# ML estimates for known or invented materials

With ML-r2SCAN+rVV10, we obtain for a W (100) contact to single-layer WSi2N4 a unrelaxed work of separation of 1.07 J/m².
With ML-r2SCAN+rVV10, we obtain for CsSrAs (P4/nmm) a bulk modulus of 20.5 GPa.
Calculations on the (111) surface of Ag2TiF6 (Fm-3m) (from the bulk band edges) with ML-r2SCAN+rVV10 yield an ionization potential of 7.42 eV.
With ML-r2SCAN with HSE06 band edges, we obtain for cobalt substituting for zinc (CoZn) in BaLa2ZnS5 (barium lanthanum zinc sulfide) (I4/mcm) (remark: further charges may be stable) a transition level above valence band (+1/0) of 0.49 eV.
With ML-r2SCAN, we obtain for CdS (10-10) with a Sr5Si3 overlayer an interface energy of -1.89 J/m².
With ML-HSE06, we obtain for C5H7N3OS2 (C2/c) an electronic permittivity of 3.08.
Calculations on Na3Zr6Ni4As5 (Fmm2) with ML-r2SCAN (remark: without LO-TO splitting) yield a highest zone-center phonon of 280 cm-1.
With ML-r2SCAN, we obtain for intermetallic Li4La5Cu6 (P-4m2) a plasma frequency of 2.63 eV.